Properties predicted by machine learning for real and hypothetical materials (not first-principles results).

| formula | space group | case | theory | work function [eV] |
|---|---|---|---|---|
| N2PrTi | #59 | (101) surface | ML-DFT-r2SCAN | 2.7 |
| Sc3Co7Zn2 | R-3m | (01-18) surface | ML-DFT-r2SCAN | 3.9 |
| O4RhSc4Sr | #156 | (11-20) surface | ML-DFT-r2SCAN | 2.6 |
| Nd3Pt8Ga3 | C2/m | (311) surface | ML-DFT-r2SCAN | 4.0 |
| Nb42ZnGa7Pt8Au6 | R-3m | (10-14) surface | ML-DFT-r2SCAN | 4.0 |
| BaSrCu2O4 | P4/mmm | (113) surface | ML-DFT-r2SCAN | 3.9 |
| Al2Pd4ScTi | #123 | (111) surface | ML-DFT-r2SCAN | 4.0 |
| SmPd2Pb | P63/mmc | (0001) surface | ML-DFT-PBEsol | 3.2 |
| Mo4Si7 | #116 | (102) surface | ML-DFT-r2SCAN | 4.5 |
| As2NbTi2 | #63 | (010) surface | ML-DFT-r2SCAN | 4.1 |
| Hg6MnF12 | R-3 | (0001) surface | ML-DFT-r2SCAN | 5.8 |
| BeFe3Th2 | #113 | (001) surface | ML-DFT-r2SCAN | 2.9 |
| B2BeCo5 | #140 | (110) surface | ML-DFT-r2SCAN | 4.7 |
| γ-nickel | - | (211) surface | ML-DFT-r2SCAN | 4.6 |
| AlC28Li2S8V3 | #148 | (0001) surface | ML-DFT-r2SCAN | 4.3 |
| Mg2AlZn4 | Cmmm | (131) surface | ML-DFT-r2SCAN | 4.1 |
| La3Pd4Be4 | Immm | (105) surface | ML-DFT-r2SCAN | 3.3 |
| Au4BaCu12 | #204 | (310) surface | ML-DFT-r2SCAN | 3.9 |
| MgRuIrSn | F-43m | (210) surface | ML-DFT-PBEsol | 4.2 |
| As2AuBa2 | #12 | (010) surface | ML-DFT-r2SCAN | 3.0 |
| Fe3Ru | #123 | (110) surface | ML-DFT-r2SCAN | 4.8 |
| CaAg2 | Fd-3m | (110) surface | ML-DFT-r2SCAN | 3.5 |
| Mg3NTi | #221 | (110) surface | ML-DFT-r2SCAN | 3.5 |
| B4TaY | #65 | (110) surface | ML-DFT-r2SCAN | 3.9 |
| CNb2Tc | #166 | (10-17) surface | ML-DFT-r2SCAN | 4.0 |
| BC7Cs | #194 | (0001) surface | ML-DFT-r2SCAN | 1.6 |
| AlLaPd4 | #123 | (113) surface | ML-DFT-r2SCAN | 3.8 |
| Sr3Cu2Ge3 | Cmcm | (130) surface | ML-DFT-r2SCAN | 3.1 |
| Au2CaZn10 | #69 | (010) surface | ML-DFT-r2SCAN | 4.1 |
| Sn3TaTe8 | #166 | (0001) surface | ML-r²SCAN+rVV10 | 5.0 |
| Zr2VTa | Fm-3m | (311) surface | ML-r²SCAN+rVV10 | 3.6 |
| Y3MoB7 | Cmcm | (010) surface | ML-r²SCAN+rVV10 | 3.1 |